These calculated values have been blurred a little, so none is exact.

For the transition level (0/-2) above Ev for the F-H pair (F_i–H_i) in monoclinic HfO2 (No. 14) (remark: F_i–H_i can rearrange into a lower defect), the approximate r²SCAN value is about 4.19 eV.
In the case of 1L-Mg(OH)2/1L-PbFI, the conduction band offset ΔEc (positive if lower in the bottom layer) from approximate r2SCAN+rVV10 with HSE06 band edges is about 3.56 eV.
The ΔSBH for electrons that approximate r2SCAN (VASP, relaxed) assigns to S substituting for Si in plane 1 of the amorphous Ti0.50(Si,Ge)0.50 contact interface with Si0.5Ge0.5 (site 6, 3 Ti and 3 Si neighbors, wide sample 2) is about -0.06 eV.
Approximate HSE06 | scandium sitting on aluminum or gallium sites where the Al0.25Ga0.75As layer meets the underlying GaAs(001) (areal density 1.56 × 10¹⁴ cm⁻²) | energy of segregation to the interface from within GaAs | about 0.0 eV
Note that the approximate HSE06 E_bind (Zr_Ga^{+1} + V_O^{+2} ⇌ (Zr_Ga-V_O)^{+3}, > 0 is attractive) for Zr on Ga's site next to a vacancy of O in β-Ga2O3 (C2/m) (remark: Zr_Ga–v_O(+3) has rearranged away from the named sites) is -0.67 eV.
For reference, the approximate r2SCAN+rVV10 Wad (unrelaxed) for monolayer GeS on TiSe2 is about 0.3 J/m^2.
Result for Ga on Sn's site next to Zn on Sn's site in rutile SnO2 (P42/mnm) (remark: the host may rearrange around Ga_Sn–Zn_Sn(-1)), approximate HSE06 level, double acceptor level (-1/-2) below Ec: 0.90 eV.
For a BiNbO4 (110)/AlTaO4 (010) stack, approximate r2SCAN+rVV10 gives the work of separation as 1.3 J/m^2.
The approximate r²SCAN prediction for the ΔE_seg (deepest site) of cadmium in copper at 700 K is about -0.5 eV.
The approximate r²SCAN functional places the lowest energy found at a separation of 4.31 Å relative to the nearest-neighbor pair (charge state +1) for the F-Ti pair (F_O–Ti_Zr) in monoclinic O2Zr at 0.3 eV.
We report the approximate r2SCAN with hybrid band edges conduction band offset ΔEc (positive if lower in the semiconductor) for the a-Zr0.9La0.1O1.95/SiGe interface (remark: a learned potential made the glass; this method failed its lab check) as about 1.72 eV.
Based on approximate r²SCAN, the 3D migration energy Em (upper bound) for V_Si-mediated As_Si diffusion in orthorhombic NiSi (No. 62, orthorhombic) is estimated at 1.99 eV.
The approximate r²SCAN result for the ΔEm ([0 0 1] direction) of migration of the Ag interstitial in tetragonal HfO4Si (No. 141, zircon-type, q=0, unpaired electrons: 1) is 0.1 eV.
The approximate HSE06 number for the barrier to long-range migration in three dimensions of migration of the Ge interstitial in cubic O3Y2 (No. 206, bixbyite, q=0) is 0.67 eV.
Q: What is the approximate HSE06 partitioning energy (bulk Si0.75Ge0.25 minus bulk Si) for As in place of Ge or Si at the interface of Si0.75Ge0.25 on Si(110) (1.19×10¹⁴ per cm²) (remark: the alloy is an ordered stand-in)? A: -0.09 eV.
